Sn5Ni6Y3 (space group Immm)
functional: ML-r2SCAN meta-GGA
bulk modulus: 112 GPa

ZnCd7Te8 (space group F-43m), Ge_Te
functional: an ML model of the study of a defect (r2SCAN+rVV10, against HSE06's band edges, with one trapped carrier's self-interaction removed)
remark: further charges may be stable
defect formation energy for a midgap Fermi level, minimized over the allowed atomic chemical potentials: 1.96 eV

a-Ge-S-As-Sb (29 at.% S, 14 at.% As and 6 at.% Sb, balance Ge)
functional: ML-r2SCAN with HSE06's shift
remark: a learned potential made the glass; this method failed a lab check
estimated Tauc band gap: 0.53 eV

MoScMn2La (space group Cmcm)
functional: ML-r2SCAN meta-GGA
estimated bandgap: 0.00 eV